Estimated by a model fitted to DFT

Compound  Theory  Remark  Work of separation [J/m²]
Tl(0001) on V-ended V3Si(001) (A15 structure)  ML-predicted r²SCAN+rVV10  this method has passed no lab check, and failed one on pairs that react  1.84
NaCl-type HoS(100)/tetragonal Pt₂Si(112)  ML-predicted r²SCAN+rVV10  -  2.05
trigonal MgCl₂(0001)/orthorhombic Al₂TiO₅(010)  ML-predicted r²SCAN+rVV10  -  0.25
P63/mmc Zn(0001) on I4/mmm CaO2(001)  ML-predicted r²SCAN+rVV10  this method failed a lab check: work of separation  0.83
trigonal MgI₂(011̄1)/cubic Mg₂Sn(110)  ML-predicted r²SCAN+rVV10  -  0.29
orthorhombic BaPd(010)/tetragonal KAlF₄(102)  ML-predicted r²SCAN+rVV10  this method failed a lab check: work of separation  0.41
hexagonal close-packed Os(101̄1)/D8m W₅Si₃(100)  ML-predicted r²SCAN+rVV10  -  4
tetragonal NbP(001)/ferroelectric orthorhombic HfO₂(110)  ML-predicted r²SCAN+rVV10  this method failed a lab check: work of separation  2.35
tetragonal Bi₂O₂Se(103)/cubic Li₂S(110)  ML-predicted r²SCAN+rVV10  -  0.67
MAX-phase Zr₂InN(0001)/orthorhombic SrGa₂Te₄(110)  ML-predicted r²SCAN+rVV10  this method failed a lab check: work of separation  2.47
rhombohedral ZnSnF₆(011̄2)/tetragonal RbAgO(110)  ML-predicted r²SCAN+rVV10  -  0.56
tetragonal Pt₂Si(101)/cubic RuAl(100)  ML-predicted r²SCAN+rVV10  -  3.81